Estimates from a network trained on simulations for known or invented materials:

Compound & Functional & Valence band offset E$_v$(MgSiN$_2$) − E$_v$(PbTe) [eV] \\
\hline
Pna2$_1$ MgSiN$_2$ (120)/Fm-3m PbTe (100) heterojunction & ML-r²SCAN+rVV10 with HSE06 band edges & -1.69 \\